{"compound": "Fe2 Ni1 S7 Sb4 Te3", "space_group": "P-3m1", "method": "ML-DFT-HSE06", "estimated band gap [eV]": 0.27}
{"compound": "amorphous Nb0.8Ti0.2O2.4 on top of GaN", "method": "ML-r2SCAN with hybrid band edges", "remark": "a learned potential made the glass; this method failed a lab check", "electron barrier [eV]": 0.76}
{"compound": "In1 Lu7 O32 Y8", "space_group": "Cm", "method": "ML-DFT-r2SCAN", "shear modulus [GPa]": 67}
{"compound": "Hf0.87Zr0.06Si0.05Ta0.02O2.01 glass", "method": "ML-DFT-r2SCAN", "remark": "a learned potential made the glass", "static dielectric constant": 18.6}
{"compound": "Fe2Rh3Al", "space_group": "P-3m1", "system": "Al and Rh on each other's sites, charge: 0", "method": "ML-DFT-r2SCAN", "energy to exchange two nearby atoms [eV]": 1.23}
{"compound": "TaAlNiPd3Pt2", "space_group": "F-43m", "method": "ML-DFT-r2SCAN", "plasma frequency [eV]": 2.76}
{"compound": "Si0.61Al0.23Y0.16O1.8 glass", "method": "ML-r2SCAN+rVV10", "remark": "a learned potential made the glass", "formation energy [eV/atom]": -3.16}
{"compound": "Si3N4", "space_group": "Fd-3m", "system": "at 300 K", "method": "ML-DFT-r2SCAN", "isotopically pure lattice thermal conductivity [W/(m K)]": 115}
{"compound": "zinc-blende BeTe(110)/chalcopyrite AgInTe2(001)", "method": "ML-r2SCAN+rVV10", "remark": "this method failed a lab check", "work of separation [J/m²]": 0.33}
{"compound": "Tl impurity in Cu at T = 700 K", "method": "ML-DFT-r2SCAN", "free energy of segregation to grain boundaries [eV]": -0.73}
{"compound": "crystalline Nb3Zr/amorphous HfO2 stack, interfacial oxygen 4.5 nm⁻²", "method": "ML-DFT-r2SCAN", "remark": "a learned potential made the glass; this method failed a lab check", "effective work function [eV]": 3.75}
{"compound": "Nb(110) bonded to rock salt-structured NaF(001)", "method": "ML-r2SCAN+rVV10 with HSE06 band edges", "electron barrier [eV]": 2.41}
{"compound": "Ag1 Sc5 Te8", "space_group": "F-43m", "method": "ML-r2SCAN+rVV10", "remark": "without LO-TO splitting", "highest zone-center phonon [cm-1]": 255}
{"compound": "Sc1 Te5 Y4", "space_group": "I4/m", "method": "ML-r2SCAN+rVV10", "formation energy [eV/atom]": -1.49}
{"compound": "Y3Si5 on InP(001)", "method": "ML-r2SCAN with HSE06 band edges", "remark": "this method failed a lab check", "electron barrier [eV]": 0.11}
{"compound": "Ca2V2O7", "space_group": "C2/m", "system": "Si on V's site, in the growth that favours it most", "method": "ML-r2SCAN with HSE06 band edges", "remark": "further charges may be stable", "formation energy with Fermi level in mid gap [eV]": 1.01}